Q: What does ML-DFT-r2SCAN give for UCu4Ge (#216)?
A: The shear modulus is 47 GPa.

Task: estimate the ML-DFT-r2SCAN result for amorphous Zr54Bi46 oxide (remark: a learned potential made the glass).
Answer: ε(0) 26

Task: estimate the ML-HSE06+SOC result for GaAs0.5625Sb0.4375/GaAs0.0625Sb0.9375 on In0.5625Al0.4375P(001) (remark: this method failed a lab check).
Answer: Ev(first layer) - Ev(second layer) -0.5 eV

Task: estimate the ML-DFT-r2SCAN result for VIrAu (#12).
Answer: predicted E_gap 0.0 eV

Task: estimate the ML-DFT-r2SCAN result for KPtMg6 (#125).
Answer: predicted E_gap 0.0 eV

Q: What does ML-r2SCAN+rVV10 give for amorphous Mg8Te92 (remark: a learned potential made the glass)?
A: The density is 5.6 g/cm³.

Q: What does ML-DFT-r2SCAN give for TiTa5Re10N24 (P-1)?
A: The compression modulus is 256 GPa.

Task: estimate the ML-DFT-r2SCAN result for CoAl3O6 (#206).
Answer: valence-band hole effective mass 6 m_e

Task: estimate the ML-RPBE result for the (100) surface of MgAg2Au (I4/mmm).
Answer: energy of hydrogen adsorption with the revised Perdew–Burke–Ernzerhof (RPBE) functional 0.2 eV

Q: What does ML-r2SCAN+rVV10 with HSE06 band edges give for rhombohedral GeTe(11-20) deposited on cubic Mg2Sn(111)?
A: The Ev(film) - Ev(substrate) is -0.4 eV.

Q: What does ML-RPBE give for the (001) Hf4GaN2 surface (#12)?
A: The energy of chlorine adsorption with the revised Perdew–Burke–Ernzerhof (RPBE) functional is -2.7 eV.

Task: estimate the ML model of a dielectric-dependent hybrid+SOC result for LaGa0.75Sc0.25O3/KTa0.25Nb0.75O3, (001) orientation, at the in-plane lattice constant of KNbO3 (remark: this method failed a lab check).
Answer: Ev(first layer) - Ev(second layer) -0.1 eV

Q: What does ML-r2SCAN+U give for a neutral Nb vacancy in CrHfNbO6 (P42nm) (Nb-rich)?
A: The defect formation enthalpy ΔHf is 13.8 eV.

Q: What does ML-DFT-r2SCAN give for PdRe/Al2O3 (remark: a learned potential made the glass; this method failed a lab check)?
A: The effective workfunction Φ_eff is 4.6 eV.

Task: estimate the ML-DFT-r2SCAN result for ordered Mg0.5Zn0.5Te (#122).
Answer: ΔHf -0.8 eV/atom

Task: estimate the ML-DFT-r2SCAN result for the (010) CaYScO4 surface (#62) (from the bulk band edges).
Answer: ionization potential 4.9 eV

Q: What does ML-r2SCAN+rVV10 with HSE06 band edges give for cubic VFeSb(110) deposited on tetragonal InGaAs2(100) [zincblende (110)], fit 2?
A: The Ev(film) - Ev(substrate) is 0.2 eV.

Q: What does ML-DFT-r2SCAN give for Sn3Ti/Al2O3 (remark: a learned potential made the glass; this method failed a lab check)?
A: The effective workfunction Φ_eff is 4.2 eV.

Q: What does ML-DFT-r2SCAN give for Tc2N (#194)?
A: The direction-averaged coefficient of linear thermal expansion (CLTE) at 300 K is 5 ppm/K.

Task: estimate the ML-DFT-r2SCAN result for Ti2TaWC4 (#10).
Answer: intraband plasma frequency 5.8 eV

Q: What does ML-HSE06 with spin-orbit coupling where it matters, averaged at 300 K, over all directions give for LaMg3P3 (#148)?
A: The average hole effective mass (HSE06) is 0.7 m_e.

Q: What does ML-DFT-r2SCAN give for K2Ti2Sn2O7 (#164) (evaluated at temperature T = 300 K)?
A: The lattice contribution to thermal conductivity in the isotopically pure limit is 2.4 W m⁻¹ K⁻¹.

Q: What does ML-r2SCAN+rVV10 give for Na5AuSb2 (R-3m) (remark: without LO-TO splitting)?
A: The highest phonon wavenumber at q = 0 (without LO–TO splitting) is 223 cm^-1.

Task: estimate the ML-DFT-r2SCAN result for the (021) MnPd2Pt surface (#59).
Answer: work function φ 4.7 eV